Surrogate-model predictions

monoclinic HfO2 (P21/c), Sn on Hf's site next to Te on O's site / estimated HSE06 (remark: shallow levels aren't counted) / transition level above valence band (+6/+4): 0.84 eV
4H-carborundum, Cl at an interstitial site neighboring antisite C on the Si sublattice / ML-predicted HSE06 (remark: shallow levels aren't counted) / transition level above valence band (+1/-1): 2.7 eV